Throughout this document, values are a machine-learned model's estimates of what the named functional would produce, not calculations or measurements. Some random noise has been added.

The entry for a pair of adjacent defects in SiGe, ordered as zinc blende (the real alloy is random) comprising substitutional Hf on the Ge site and Bi occupying one Ge site records the estimated HSE06 pair stabilization energy (energy saved by combining two neutral defects into a neutral complex) as 0.62 eV.
Within estimated HSE06, the pairwise binding energy for substitutional Ca on the Si site in the first coordination shell of substitutional Ba in silicon (remark: all defects neutral) comes to 2.7 eV.
In estimated r2SCAN, the separation energy per unit area (after relaxation, impurity kept on the side that minimizes the energy) associated with the Rh(111)/Li2O(111) (antifluorite structure) stack with Ti at an areal density of 3.7 nm^-2 between the layers (remark: not checked against measurements) is 2.0 J/m².
In the case of the nearest-neighbour configuration of the V_O defect and a single Re atom replacing Zr in zircon, ZrSiO4, the binding energy (cost of moving the two defects far apart, all species neutral) from estimated HSE06 is about 3.3 eV.
If you need the interfacial dopant segregation energy for S at a site normally held by Si placed at the ZrVSi-on-SiGe(001) interface (remark: an idealized interface), estimated r2SCAN gives about -3.35 eV.
For interstitial Sc located at the Si(111)/TaCr2 boundary (remark: an idealized interface), the energy of segregation (dopant at the optimal interface site minus dopant in the semiconductor) at the estimated r2SCAN level of theory is -2.4 eV.
For Ag(001) on olivine-type BeAl2O4(100) with S at 3.1 atoms per nm² trapped beneath the film (remark: not checked against measurements), the work of separation (relaxed separated slabs minus the joined interface, per unit area, with the impurity on its preferred side) at the estimated r2SCAN level of theory is 1.0 J/m2.
With exchange and correlation described by estimated HSE06, the pair binding strength (energy by which the neutral pair lies below its separate neutral constituents) for Al at an interstitial site directly beside an interstitial Co atom in In2O3 is -0.5 eV.
